Surrogate-model predictions

Substitutional Br on the O sublattice beside B replacing a Hf atom in m-HfO2 was studied in surrogate HSE06, where its neutral binding energy equals 6.48 eV.